Estimates, from a fitted model

Columns: ML-estimated photoemission threshold [eV]; ML-estimated band gap [eV]; ML-estimated volume per atom V₀ [Å³]; ML-estimated Young modulus [GPa]; ML-estimated Debye temperature [kelvin]
KCl₀.₉₄Br₀.₀₆ is 8.02 8.1 31.5 22.7 220
AgPd3Cl7 is 6.87 1.7 22.6 24.2 170
CH6NSnF3 is 7.38 4.8 10.12 20.6 250
InH₁₂C₆Se₂I₃ is 6.04 2.6 15.85 12.0 160
CuCClN is 6.36 4.1 17.92 26.2 200
CsCdTe₂ is 4.77 1.7 39.6 23.6 130
Al₁.₈Pr₀.₂Se₃ is 6.33 2.8 25.0 51 250
SnH₅CI₃Br₂ is 5.91 2.2 24.2 12.2 130